# A fitted model's guesses for possibly hypothetical materials

## SrP2O6 (P-6), at 300 K
ML-DFT (r2SCAN) results
median heat-carrier lifetime: 1.91 ps

## rhombohedral CsYTe2 (R-3m, No. 166), at 300 kelvin
ML-r2SCAN+rVV10 results
median heat-carrier lifetime: 10.8 ps

## monoclinic LiTeO2Br (P2_1/m, No. 11), at 300 kelvin
ML-DFT (r2SCAN) results
median heat-carrier lifetime: 6.5 ps

## Mn4Ga8SeS12O3 (Cc), at 300 K
ML-r2SCAN+rVV10 results
median heat-carrier lifetime: 35.6 ps

## trigonal AgMgGaF6 (P-31c, No. 163), at 300 kelvin
ML-DFT (r2SCAN) results
median heat-carrier lifetime: 3.89 ps

## Co3B7O13I (R3c), at 300 K
ML-r2SCAN+U results
median heat-carrier lifetime: 16.8 ps

## orthorhombic Sr5Se4S (Immm, No. 71), at 300 kelvin
ML-r2SCAN+rVV10 results
median heat-carrier lifetime: 17.9 ps

## tetragonal LiIn3Sb2Te2 (P-4m2, No. 115), at 300 kelvin
ML-r2SCAN+rVV10 results
median heat-carrier lifetime: 60 ps

## monoclinic Ca4Sc5AlW2O19 (C2/m, No. 12), at 300 kelvin
ML-DFT (r2SCAN) results
median heat-carrier lifetime: 8.0 ps

## orthorhombic BaSrZnSb2 (Cmc2_1, No. 36), at 300 kelvin
ML-r2SCAN+rVV10 results
median heat-carrier lifetime: 7.9 ps

## hexagonal Na2Tl2S9 (P6/mmm, No. 191), at 300 kelvin
ML-r2SCAN+rVV10 results
median heat-carrier lifetime: 5.2 ps

## monoclinic Al4TiO8 (C2/m, No. 12), at 300 kelvin
ML-DFT (r2SCAN) results
median heat-carrier lifetime: 6.8 ps

## Rb8W4SeS3O24 (Pnma), at 300 K
ML-DFT (r2SCAN) results
median heat-carrier lifetime: 4.6 ps

## ZnSc2GeO6 (P1), at 300 K
ML-r2SCAN+U results
median heat-carrier lifetime: 9.8 ps

## monoclinic In2Te2S (Cc, No. 9), at 300 kelvin
ML-r2SCAN+rVV10 results
median heat-carrier lifetime: 32.1 ps

## ZnAlAsTe (R3m), at 300 K
ML-DFT (r2SCAN) results
median heat-carrier lifetime: 54 ps

## monoclinic C6H11NO (C2/c, No. 15), at 300 kelvin
ML-r2SCAN+rVV10 results
median heat-carrier lifetime: 3.63 ps

## orthorhombic La4GaN5 (Pbca, No. 61), at 300 kelvin
ML-DFT (r2SCAN) results
median heat-carrier lifetime: 7.6 ps

## orthorhombic Zn2S3 (C222_1, No. 20), at 300 kelvin
ML-r2SCAN+rVV10 results
median heat-carrier lifetime: 39.8 ps

## monoclinic LaGeN2 (C2/c, No. 15), at 300 kelvin
ML-DFT (r2SCAN) results
median heat-carrier lifetime: 9.6 ps

## trigonal Ge3Hf2O(PO4)6 (P-31c, No. 163), at 300 kelvin
ML-DFT (r2SCAN) results
median heat-carrier lifetime: 5.2 ps

## AgSc3Sb2Te2 (P-4m2), at 300 K
ML-r2SCAN+rVV10 results
median heat-carrier lifetime: 12.4 ps

## orthorhombic Ni2PtO4 (Pnma, No. 62), at 300 kelvin
ML-r2SCAN+U results
median heat-carrier lifetime: 20.8 ps

## triclinic La3TeAs3O14 (P-1, No. 2), at 300 kelvin
ML-DFT (r2SCAN) results
median heat-carrier lifetime: 6.6 ps